Estimates, from a fitted model

Columns: ML-estimated forbidden gap [eV]; ML-estimated highest phonon frequency [cm⁻¹]; ML-estimated Debye θ [K]
AlZrI7: 2.19 346 111
Sr4Ru0.2Bi1.8O: 0.84 280 206
As0.63P0.37: 0.27 386 260
Sb2Te2.82S0.18: 0.35 185 167
Al0.8In0.2As0.556Sb0.444: 1.54 365 301
Cu0.532Ag0.133Ga0.635Ge0.36S2: 2.37 418 312
K2Hg3Si2Se8: 2.29 456 151
BaSi4O9: 7.11 1143 605